Neural-network predictions:

ML-r2SCAN with HSE06's shift run on non-crystalline SiAlZnOx (Si:Al:Zn = 79:17:4) (remark: a learned potential made the glass; this method failed a lab check) finished: estimated Tauc band gap = 6.42 eV
ML-r2SCAN with HSE06's shift run on amorphous Te44Ta41Si15 oxide (remark: a learned potential made the glass; this method failed a lab check) finished: estimated Tauc band gap = 4.03 eV
ML-r2SCAN with HSE06's shift run on non-crystalline Ba–Sb–S (7 at.% Ba, 47 at.% Sb and 46 at.% S) (remark: a learned potential made the glass; this method failed a lab check) finished: estimated Tauc band gap = 1.12 eV
ML-r2SCAN with HSE06's shift run on non-crystalline B-Zr-O-N (cation ratio B:Zr = 61:39, N/(N+O) = 0.61) (remark: a learned potential made the glass; this method failed a lab check) finished: estimated Tauc band gap = 3.42 eV
ML-r2SCAN with HSE06's shift run on non-crystalline scandium boron oxide (Sc0.91B0.09O1.5) (remark: a learned potential made the glass; this method failed a lab check) finished: estimated Tauc band gap = 5.42 eV
ML-r2SCAN with HSE06's shift run on amorphous Ta79Ni21 oxide (remark: a learned potential made the glass; this method failed a lab check) finished: estimated Tauc band gap = 4.58 eV
ML-r2SCAN with HSE06's shift run on non-crystalline TiTaNbOx (Ti:Ta:Nb = 48:37:15) (remark: a learned potential made the glass; this method failed a lab check) finished: estimated Tauc band gap = 4.18 eV
ML-r2SCAN with HSE06's shift run on non-crystalline BiNbGaAlOx (Bi:Nb:Ga:Al = 63:21:12:4) (remark: a learned potential made the glass; this method failed a lab check) finished: estimated Tauc band gap = 3.53 eV
ML-r2SCAN with HSE06's shift run on amorphous Si75Al10B9Mg6 oxide (remark: a learned potential made the glass; this method failed a lab check) finished: estimated Tauc band gap = 7.24 eV
ML-r2SCAN with HSE06's shift run on non-crystalline Ge–Sb–S (7 at.% Ge, 18 at.% Sb and 75 at.% S) (remark: a learned potential made the glass; this method failed a lab check) finished: estimated Tauc band gap = 1.98 eV
ML-r2SCAN with HSE06's shift run on non-crystalline Hf-La-O-N (cation ratio Hf:La = 54:46, N/(N+O) = 0.06) (remark: a learned potential made the glass; this method failed a lab check) finished: estimated Tauc band gap = 4.41 eV
ML-r2SCAN with HSE06's shift run on non-crystalline Al-Si-B-O-N (cation ratio Al:Si:B = 47:31:22, N/(N+O) = 0.12) (remark: a learned potential made the glass; this method failed a lab check) finished: estimated Tauc band gap = 5.95 eV
ML-r2SCAN with HSE06's shift run on amorphous Nb32Ta29S24Zn15 oxide (remark: a learned potential made the glass; this method failed a lab check) finished: estimated Tauc band gap = 4.35 eV
ML-r2SCAN with HSE06's shift run on amorphous Al66B27Zr7 oxide (remark: a learned potential made the glass; this method failed a lab check) finished: estimated Tauc band gap = 5.72 eV
ML-r2SCAN with HSE06's shift run on non-crystalline Lu–Ge–Se (13 at.% Lu, 28 at.% Ge and 59 at.% Se) (remark: a learned potential made the glass; this method failed a lab check) finished: estimated Tauc band gap = 1.65 eV
ML-r2SCAN with HSE06's shift run on non-crystalline Zr-Si-La-O-N (cation ratio Zr:Si:La = 55:37:8, N/(N+O) = 0.36) (remark: a learned potential made the glass; this method failed a lab check) finished: estimated Tauc band gap = 3.67 eV